# Surrogate-model predictions for known or invented materials (not simulated directly)

| formula | space group | theory | minimum unscreened plasma energy over polarizations [eV] |
|---|---|---|---|
| Sr₇Zr₁₂P₄Pd₂Au₃ | P-1 | ML-r²SCAN | 1.1 |
| Ho₃Al₇Co₃W₈ | Cm | ML-r²SCAN | 1.7 |
| BaCaNi₂B₂N | P6/mmm | ML-r²SCAN | 1.5 |
| Sc4AsTeSe2 | P2/m | ML-r²SCAN | 2.8 |
| Y9TiNb2Ru12 | Pm | ML-r²SCAN | 4.1 |
| LaMgGa₂Si | I-4m2 | ML-r²SCAN | 4.0 |
| MnBa₅Ge | P4/mmm | ML-r²SCAN | 1.2 |
| Co₂RhPdSi₂ | P4mm | ML-r²SCAN | 3.1 |
| Bi₄GaS₃ | I4/mmm | ML-r²SCAN | 3.0 |
| ScCd₂Be | I-4m2 | ML-r²SCAN | 4.4 |
| SrAu₄Al₄ | P4₂/nmc | ML-r²SCAN | 3.9 |
| YScSe₂ | R-3m | ML-r²SCAN | 5.5 |